Estimated by a model fitted to DFT

3C-SiC, O substituting for Si and S on the C sublattice side by side by ML-HSE06 → binding energy at E_F = the conduction band's bottom 2.47 eV
GaSb-I, nearest-neighbor pair of interstitial oxygen and an extra, interstitial manganese atom by ML-estimated HSE06 → stabilization energy of the pair in Mn_i(0) + O_i(0) → Mn_i–O_i(0) 0.33 eV
monoclinic Ga2O3, Zr at a site normally held by Ga adjacent to F at an interstitial site by ML-predicted HSE06 → stabilization energy of the pair in Zr_Ga(+1) + F_i(0) → Zr_Ga–F_i(+1) 0.45 eV
baddeleyite-type HfO2, Hf atom occupying an O site paired with a vacant O site by ML-predicted HSE06 → binding energy (positive if they attract) (Hf_O(+2) + v_O(+2) → Hf_O–v_O(+4)) 0.76 eV
hexagonal La2O3 (space group P-3m1), complex of substitutional As on the O sublattice and a Na_i interstitial by ML-estimated HSE06 → binding energy for all-neutral constituents 2.84 eV
β-Si3N4, Br_N-Ti_Si pair by estimated HSE06 → energy released by the reaction Br_N(0) + Ti_Si(-2) → Br_N–Ti_Si(-2) 1.17 eV
α-Al2O3, interstitial H immediately neighbouring B at a site normally held by Al by ML-HSE06 → complex binding energy for total charge +1 0.99 eV
bulk hexagonal BN, Re-on-B substitution directly beside the O_N substitutional defect by ML-HSE06 → binding energy (positive if they attract) (O_N(+1) + Re_B(+2) → O_N–Re_B(+3)) -2.05 eV
HfZrO4 (space group Pc), cadmium on the zirconium site paired with a gallium atom occupying a hafnium site, an ordered alloy by ML-HSE06 → energy gain upon Cd_Zr(0) + Ga_Hf(-1) → Cd_Zr–Ga_Hf(-1) 0.67 eV
baddeleyite (ZrO2), K on Zr's site next to interstitial K by estimated HSE06 → energy lowering upon pairing, K_Zr(-1) + K_i(+1) → K_Zr–K_i(0) 0.74 eV
c-Si, Ge on Si's site next to P on Si's site by ML-estimated HSE06 → binding energy at E_F = the conduction band's bottom -0.01 eV
sphalerite ZnSe, one Zr atom in place of a host Zn atom adjacent to Se at a site normally held by Zn by ML-HSE06 → fixed-charge binding energy for Se_Zn(0) + Zr_Zn(0) → Se_Zn–Zr_Zn(0) 1.28 eV